Machine-learning estimates for possibly hypothetical materials (not simulated directly)

Crystal	Symmetry	Method	in-plane (ab) hole effective mass [m_0]
PrHICl	R3m	ML-r2SCAN+rVV10	1.36
RbFr₂SbBr₆	R3	ML-r2SCAN+rVV10	8.6
UHSeTe	R3m	ML-r2SCAN+rVV10	2.52
CsBeAs	P4/nmm	ML-r2SCAN+rVV10	0.35
InSbAl₂Cl₈	R3̄	ML-r2SCAN+rVV10	5.0
KTlB₂Te₄	I422	ML-r2SCAN+rVV10	0.51
Cs2MgF4	I4/mmm	ML-r2SCAN meta-GGA	5.0
NaYS₂ (sodium yttrium sulfide)	R3̄m	ML-r2SCAN+rVV10	0.95
Mn(BH₄)₂ (manganese borohydride)	I4₁/acd	ML-r2SCAN meta-GGA	6.1
Li₆TeO₆ (lithium orthotellurate)	R3̄m	ML-r2SCAN meta-GGA	2.25
TlCrGe₂Cl₈	P3̄	ML-r2SCAN+U+rVV10	2.82
Cs₇RbSc₄Tl₄Br₂₄	R3̄	ML-r2SCAN+rVV10	2.67
CuMnAsO6	P42nm	ML-r2SCAN meta-GGA	1.73
CaIn₂HfS₆	R3	ML-r2SCAN meta-GGA	1.85
SrHfWO₆	P3̄1c	ML-r2SCAN meta-GGA	4.2
Ba₂IrPoO₆	I4/mmm	ML-r2SCAN meta-GGA	0.98
Ra₃Hf₂ZrO₉	P3̄m1	ML-r2SCAN meta-GGA	2.15
Ba₂TeCl₂	P3̄m1	ML-r2SCAN+rVV10	1.37
KMg₄Sb₃	P4/mmm	ML-r2SCAN+rVV10	1.29
Li₂Ag₂I₃Br	P3m1	ML-r2SCAN+rVV10	0.93
K2SrZn2H8	R-3m	ML-r2SCAN meta-GGA	1.77
LiCaHCl2	P4/nmm	ML-r2SCAN meta-GGA	2.61
Ta₄Rh₅Bi₅	I4̄	ML-r2SCAN meta-GGA	1.32
AcHIBr	R3m	ML-r2SCAN+rVV10	2.20
Na₂LiAlH₆	P3̄m1	ML-r2SCAN meta-GGA	1.22
Gd₃CrSb₂(TaO₄)₆	R3	ML-r2SCAN+U	10.2
AgNdSe2	R-3m	ML-r2SCAN+rVV10	0.55
MgGeRuO₆	P4₂nm	ML-r2SCAN+U	3.6
LaBNb₂O₈	P3̄m1	ML-r2SCAN meta-GGA	2.28
LiBaYBr₆	P3̄1c	ML-r2SCAN+rVV10	7.2
MgS2	R-3m	ML-r2SCAN+U+rVV10	1.08
LiTaF₆ (lithium hexafluorotantalate)	R3̄	ML-r2SCAN+rVV10	15.0